compound; symmetry; case; functional; remark; result
Sr4Te3S; P2/c; -; ML-HSE06; -; estimated energy gap 2.5 eV
BaInNb2O6; Fm-3m; -; ML-r²SCAN; -; formation enthalpy -2.7 eV atom⁻¹
Zn2GaPN4; I-4; Al on Zn's site; ML-r2SCAN with HSE06 band edges; further charges may be stable; transition level ε(+1/0) measured from the VBM 3.9 eV
glassy GaGeSeS (atomic ratio Ga:Ge:Se:S = 18:1:40:41); -; -; ML-r2SCAN+rVV10; a learned potential made the glass; density ρ 3.5 g cm⁻³
Mg4ZnSe5; Cmc21; Zn–Mg antisite pair, charge: 0; ML-r2SCAN+rVV10; -; ΔE for site exchange of a nearby atom pair 0.0 eV
CaK2O4; I41/a; -; ML-r²SCAN; -; G-modulus 24 GPa
ScSbO4; I-4m2; -; ML-r2SCAN, quasi-harmonic to first order; -; αV/3 at 300 K (r2SCAN) 2 ppm/K
KReO4 (potassium perrhenate); P-1; (01-1) surface, from the bulk band edges; ML-HSE06; -; ionisation energy 8.4 eV